Neural-network predictions for materials that may not exist (not calculations)

[ML-r2SCAN+rVV10] CaMg2Bi2(0001)/Ga2Se3(010) interface (remark: this method failed a lab check): work of interfacial separation = 0.72 J m-2
[ML-HSE06+SOC] GaAs0.1875P0.8125/In0.1875Ga0.8125P on Ge(110) (remark: this method failed a lab check): valence band offset E_v(GaAs0.1875P0.8125) − E_v(In0.1875Ga0.8125P) = 0.12 eV
[ML-r2SCAN with HSE06 band edges] Sr2BiO4 (space group P1), Cl_O, at the allowed chemical potentials that minimize its formation energy (remark: further charges may be stable): formation energy (E_F = E_g/2) = 2.07 eV
[ML-r2SCAN with HSE06 band edges] Ba2Ac2S5 (space group Cmce), S_Ba (remark: further charges may be stable): (0/+1) level relative to the valence band maximum = 0.59 eV
[ML-r²SCAN] NaAgH2Pd2 (space group Cmmm): bare plasma frequency ω_pl = 4.32 eV
[ML-r2SCAN and r2SCAN+rVV10] BaErAgTe3 (space group Cmcm): ion-clamped dielectric constant = 7.95
[ML-HSE06+SOC] HgCdS (18.75% Hg)/InGaP (31.25% In) on a (001) InP substrate (remark: this method failed a lab check): conduction band offset E_c(In0.3125Ga0.6875P) − E_c(Hg0.1875Cd0.8125S) = 0.65 eV
[ML-r²SCAN] hcp W, dilute Cr solute: solution energy E_sol (elemental solute reference) = 0.42 eV
[ML-r2SCAN+rVV10 with HSE06 band edges] Ag(111) on an YAlO3(110) substrate (remark: this method failed a lab check): Schottky barrier height for electrons = 3.32 eV
[ML-r²SCAN] SiO2/HfO2 (amorphous, oxide dipole layer with Ag/Mg = 75/25) (remark: a learned potential made the glass; this method failed a lab check; the HfO2 is largely crystalline): V_t shift = -0.859 V
[ML-r²SCAN] Mg2NbAs3 (space group I4/m): modulus of rigidity = 16.2 GPa
[ML-r2SCAN+rVV10] ZrSiTe/single-layer MoTe2: rigid work of separation = 0.29 J m-2
[ML-r2SCAN with HSE06 band edges] Mg3BN3 (space group P4/mmm), Li_Mg, at the allowed chemical potentials that minimize its formation energy (remark: further charges may be stable): formation energy (E_F = E_g/2) = 0.40 eV
[an ML model of a dielectric-dependent hybrid+SOC] BaGeO3/PbTiO3 on a (001) BaTiO3 substrate (remark: this method failed a lab check): valence band offset E_v(BaGeO3) − E_v(PbTiO3) = -1.00 eV
[ML-r²SCAN] CaCoSn2 (space group Cmcm): estimated E_g = 0.00 eV
[an ML model of a dielectric-dependent hybrid+SOC] PbTiO3/LaAl0.5Sc0.5O3 on a (001) CaSnO3 substrate (remark: this method failed a lab check): valence band offset E_v(PbTiO3) − E_v(LaAl0.5Sc0.5O3) = 1.25 eV
[ML-r²SCAN] RuSe2 (space group P42/mnm): average linear thermal expansivity at T = 300 K = 7.2 ppm/K
[ML-r2SCAN+rVV10] BiNb2Te3 (space group P-3m1): estimated E_g = 0.00 eV
[ML-r²SCAN] PbLuAuS3 (space group Cmcm) (remark: without LO-TO splitting): highest Γ-point phonon frequency = 333 cm⁻¹
[ML-r2SCAN+rVV10] In2Ga3As3S3 (space group Pmm2), (011) surface: VBM depth below vacuum = 5.98 eV
[ML-DD-RSH-CAM] Ba2SbScO6 (space group R-3), O vacancy (remark: further charges may be stable): (0/+1) level relative to the valence band maximum = 3.62 eV
[ML-r2SCAN+rVV10] KMgF3(110)/PdCoO2(01-12) interface (remark: this method failed a lab check): work of interfacial separation = 0.81 J m-2
[ML-r²SCAN] H in an hcp Co matrix (T = 500 K): free energy of solute segregation to grain boundaries = -0.18 eV
[ML-r²SCAN] HfAlTaC2N (space group P6_3mc): formation enthalpy = -0.94 eV/atom